Machine-learning estimates, not calculations

Im-3m Cs(110) on Pa-3 PdAs2(100)
functional: estimated r2SCAN+rVV10
work of separation: 1.11 J/m2

Fm-3m ScB12(111) on Im-3m Cs(100)
functional: estimated r2SCAN+rVV10
work of separation: 1.18 J/m2

P63/mcm Hf5Ge3(10-11) on Fm-3m Pd(111)
functional: estimated r2SCAN+rVV10
work of separation: 4.49 J/m2

marcasite-type NiSb2 (101)/trigonal SnS2 (0001) interface
functional: estimated r2SCAN+rVV10
remark: this method failed a lab check: work of separation
work of separation: 0.29 J/m2

P63/mmc Pt2Si3(0001) on I4/mmm MoSi2(110)
functional: estimated r2SCAN+rVV10
work of separation: 3.16 J/m2

orthorhombic CoB (210)/cubic ZnS (100) interface
functional: estimated r2SCAN+rVV10
remark: this method failed a lab check: work of separation
work of separation: 1.34 J/m2

tetragonal Mo2B (101)/tetragonal GeO2 (100) interface
functional: estimated r2SCAN+rVV10
remark: this method failed a lab check: work of separation
work of separation: 2.48 J/m2

cubic Cu3TaS4 (110)/rhombohedral NaInS2 (10-14) interface
functional: estimated r2SCAN+rVV10
work of separation: 0.67 J/m2